Predictions of a model fitted to DFT for known or invented materials.

an ML model of a learned potential gives amorphous Sb23Te6Si10S61 a mass density (ρ) of 3.31 g/cm^3.
ML-r²SCAN gives Ni47AuZn16 in P63/mmc a shear modulus of 76 GPa.